amorphous Al0.6Ge0.24Si0.08P0.08O1.74 / ML-r²SCAN+rVV10 (remark: a learned potential made the glass) / ΔE_form -2.7 eV/atom
amorphous S68B32 oxide / ML-r²SCAN+rVV10 (remark: a learned potential made the glass) / ΔE_form -1.9 eV/atom
amorphous Sn0.4Zn0.37In0.13Si0.1O1.565 / ML-r²SCAN+rVV10 (remark: a learned potential made the glass) / ΔE_form -1.8 eV/atom
amorphous As28Bi31Ge41 / ML-r²SCAN+rVV10 (remark: a learned potential made the glass) / ΔE_form 0.1 eV/atom